Approximate values: calculated results with some random noise added.

Going by approximate hybrid DFT (HSE06), the metastable trap depth Ec − Et (1+/0) for a defect pair of a Si interstitial and Sn at a substitutional site in silicon (Si) should be about 0.26 eV.
With the approximate r²SCAN (Ansatz, on VASP's structure, spin orbit: False) functional, the electron SBH shift for In substituting for Si in atomic plane 3 of the interface between amorphous Ti0.33(Si,Ge)0.67 and Si0.5Ge0.5 (site 1, coordinated by 3 Ge and 1 Si, sample 4) works out to 0.4 eV.
In approximate DFT (r2SCAN), the migration barrier along [0 0 1] associated with C migration by the interstitial mechanism in HfSiO4 (I41/amd, zircon-type, charge +4) is 2.21 eV.
When a defect pair of Ge at the Zr position and C at the O position in m-zirconia is treated with approximate hybrid DFT (HSE06), the metastable trap level Et − Ev (2+/1+) is about 3.80 eV.
In the approximate hybrid DFT (HSE06) description of a defect pair of Sc at the Ga position and In at the Ga position in gallium nitride (GaN), the binding energy of the complex (neutral defects, energy cost of separating the pair) is -0.27 eV.
The value we adopt for the approximate hybrid DFT (HSE06) binding energy of the complex (Al_Ga⁰ + N_O⁰ -> (Al_Ga–N_O)⁰, energy cost of separating the pair) of a defect pair of N at the O position and Al at the Ga position in monoclinic gallium oxide is 0.03 eV.
The approximate hybrid DFT (HSE06) data give the peak energy of the highest guest-atom jump for diffusion of the In_Y-V_Y complex in bixbyite yttrium oxide (triply negative) as 2.51 eV.
For substitutional In on Ge or Si sites at the Ge/Si(110) interface (1.59 x 10^14 cm^-2), the approximate DFT (r2SCAN) total energy with the impurity replacing Si in the interior of Si minus that with it at the main interface site is 0.45 eV.
For a system consisting of a defect pair of Zr at the Sc position and N at the O position in C-type scandium oxide, the approximate hybrid DFT (HSE06) binding energy of the complex (neutral defects, energy cost of separating the pair) is about 3.70 eV.
Approximate DFT (r2SCAN) segregation energy at the most favorable site for Te in Rh at 700 K: -1.23 eV.
Turning to the Ag host with Cu solute at T = 700 K, the approximate DFT (r2SCAN) free energy of grain boundary segregation amounts to about -0.2 eV.
